Formula  Space group  Method  ωp [eV]
Ca3Pd15Bi2  P-6m2  ML-DFT (r2SCAN)  2.81
calcium rhodium bismuth germanide (Ca₂RhBi₃Ge₄)  P4̄m2  ML-DFT (r2SCAN)  4.07
Hf₅Mn₆NbCr₃Ru  P2/c  ML-DFT (r2SCAN)  1.78
Hf-Pd-In compound HfPd₅In₄  P4/mmm  ML-DFT (r2SCAN)  5.58
Sc₄Zn₃Fe₃Co₄Ir₄  P4/mbm  ML-DFT (r2SCAN)  2.59
Y₆C₂Se₂Sr  C2/m  ML-DFT (r2SCAN)  1.90
Mg-Pd-Au compound MgPd₄Au₄  I4/mmm  ML-DFT (r2SCAN)  5.77
Ni-Pd-Au compound Ni₂Pd₆Au  C2/m  ML-DFT (r2SCAN)  4.75
Ho-Mg-Ag compound HoMg₆Ag₂  P4/mmm  ML-DFT (r2SCAN)  5.96
Y4Sb2AsN  P2/m  ML-r2SCAN+rVV10  1.70
La₃Y₃Cu₆AgRh₃  Amm2  ML-DFT (r2SCAN)  2.95
Sr-Sn-Al compound SrSn₄Al₈  I4/mmm  ML-DFT (r2SCAN)  6.14
Sr₃Ti₃AsP₂F₃  Amm2  ML-DFT (r2SCAN)  1.39
Hf3Ru5B2  P4/mbm  ML-DFT (r2SCAN)  3.34
Hf6PtC4  Cmcm  ML-r2SCAN+rVV10  3.09
yttrium silver aluminum silicide (Y₃AgAl₃Si₂)  P6̄2m  ML-DFT (r2SCAN)  3.29